Estimated by a model fitted to DFT

Calculations on Pm-3m CoGa(111) on Pnma Sr2Si(100) with estimated r²SCAN+rVV10 (remark: this method failed a lab check: work of separation) yield a work of interfacial separation of 2.13 J/m2.

Calculations on the ZrB12 (100) [Fm-3m]/BaSe (100) [Fm-3m] interface with estimated r²SCAN+rVV10 (remark: this method failed a lab check: work of separation) yield a work of interfacial separation of 0.95 J/m2.

Calculations on the Sr3GeO (100) [Pnma]/ZnSe (110) [F-43m] interface with estimated r²SCAN+rVV10 yield a work of interfacial separation of 1.19 J/m2.

With estimated r²SCAN+rVV10, we obtain for the Nb (110) [Im-3m]/Dy (10-11) [P63/mmc] interface a work of interfacial separation of 2.96 J/m2.

Calculations on Fe(110) on Sc-ended ScB2(0001) (aluminium diboride structure) with estimated r²SCAN+rVV10 (remark: this method has passed no lab check, and failed one on pairs that react) yield a work of separation (WoS) of 3.88 J/m2.

Calculations on the Fe2B (001) [I4/mcm]/Ta2AlC (0001) [P63/mmc] interface with estimated r²SCAN+rVV10 yield a work of interfacial separation of 5.58 J/m2.

Calculations on the Nb2AlC (0001) [P63/mmc]/CuGaTe2 (103) [I-42d] interface with estimated r²SCAN+rVV10 (remark: this method failed a lab check: work of separation) yield a work of interfacial separation of 2.87 J/m2.

With estimated r²SCAN+rVV10, we obtain for Pnnm FeP2(010) on Cmc21 Zn2PN3(100) a work of interfacial separation of 1.3 J/m2.

Calculations on the Ca3WO6 (001) [P21/c]/SrHfO3 (010) [Pnma] interface with estimated r²SCAN+rVV10 yield a work of interfacial separation of 2.91 J/m2.

Calculations on the Ta3AlC2 (0001) [P63/mmc]/CaZn2As2 (0001) [P-3m1] interface with estimated r²SCAN+rVV10 (remark: this method failed a lab check: work of separation) yield a work of interfacial separation of 2.5 J/m2.

Calculations on the TiO (201) [C2/m]/ScS (100) [Fm-3m] interface with estimated r²SCAN+rVV10 yield a work of interfacial separation of 1.16 J/m2.

Calculations on Fd-3m ScNi2(100) on Fm-3m HfC(100) with estimated r²SCAN+rVV10 yield a work of interfacial separation of 3.56 J/m2.

With estimated r²SCAN+rVV10, we obtain for the ZrO2 (100) [P42/nmc]/NiSi3P4 (100) [I-42m] interface a work of interfacial separation of 0.71 J/m2.

Calculations on the Cu2SnS3 (010) [Cc]/GaP (110) [F-43m] interface with estimated r²SCAN+rVV10 yield a work of interfacial separation of 1.72 J/m2.

With estimated r²SCAN+rVV10, we obtain for the TmIn3 (111) [Pm-3m]/ZrW2 (111) [Fd-3m] interface a work of interfacial separation of 3.74 J/m2.

With estimated r²SCAN+rVV10, we obtain for the Mo3Ge (110) [Pm-3n]/Mo5Ge3 (110) [I4/mcm] interface a work of interfacial separation of 4.95 J/m2.

With estimated r²SCAN+rVV10, we obtain for P63/mmc Er(10-10) on I41md NbAs(001) a work of interfacial separation of 3.49 J/m2.

Calculations on the CoSi (100) [P213]/RuTe2 (100) [Pa-3] interface with estimated r²SCAN+rVV10 (remark: this method failed a lab check: work of separation) yield a work of interfacial separation of 2 J/m2.

Calculations on the YSi (111) [Cmcm]/Co2FeAl (110) [Fm-3m] interface with estimated r²SCAN+rVV10 yield a work of interfacial separation of 2.82 J/m2.

Calculations on P63/mmc MnSb(10-10) on P4/mmm TiAl(001) with estimated r²SCAN+rVV10 yield a work of interfacial separation of 3.03 J/m2.

Calculations on the W (110) [Pm-3n]/RbSmO2 (10-14) [R-3m] interface with estimated r²SCAN+rVV10 (remark: this method failed a lab check: work of separation) yield a work of interfacial separation of 1.55 J/m2.

With estimated r²SCAN+rVV10, we obtain for the TiB (001) [Pnma]/HfN (100) [Fm-3m] interface a work of interfacial separation of 4.49 J/m2.

Calculations on the Mg (0001) [P63/mmc]/Sr2NI (11-20) [R-3m] interface with estimated r²SCAN+rVV10 (remark: this method failed a lab check: work of separation) yield a work of interfacial separation of 0.66 J/m2.

Calculations on P-31c Ti3O(10-10) on P63/mmc Ta2GaC(0001) with estimated r²SCAN+rVV10 yield a work of interfacial separation of 4.18 J/m2.

With estimated r²SCAN+rVV10, we obtain for the Ti3AlC (100) [Pm-3m]/ZnTe (100) [F-43m] interface (remark: this method failed a lab check: work of separation) a work of interfacial separation of 1.75 J/m2.

With estimated r²SCAN+rVV10, we obtain for P63/mmc V2GaC(10-10) on I-42d CuInSe2(101) (remark: this method failed a lab check: work of separation) a work of interfacial separation of 1.16 J/m2.

With estimated r²SCAN+rVV10, we obtain for Fm-3m ScAs(100) on P-62m CaP(10-10) (remark: this method failed a lab check: work of separation) a work of interfacial separation of 1.2 J/m2.

Calculations on the YSe (100) [Fm-3m]/ZnSe (110) [F-43m] interface with estimated r²SCAN+rVV10 (remark: this method failed a lab check: work of separation) yield a work of interfacial separation of 0.59 J/m2.

With estimated r²SCAN+rVV10, we obtain for the Cu (110) [Fm-3m]/MoTe2 (0001) [P63/mmc] interface (remark: this method failed a lab check: work of separation) a work of interfacial separation of 1.09 J/m2.

With estimated r²SCAN+rVV10, we obtain for P63/mmc V2AlC(0001) on Fm-3m Cs2SnCl6(110) (remark: this method failed a lab check: work of separation) a work of interfacial separation of 1.55 J/m2.

With estimated r²SCAN+rVV10, we obtain for the Co (0001)/Ca-terminated CaZrO3 (010) interface (remark: this method failed a lab check: a work of adhesion's change between two substrates) a work of separation (WoS) of 1.16 J/m2.

Calculations on the Sc (0001)/LaPO4 (010) interface with estimated r²SCAN+rVV10 (remark: this method failed a lab check: a work of adhesion's change between two substrates) yield a work of separation (WoS) of 1.11 J/m2.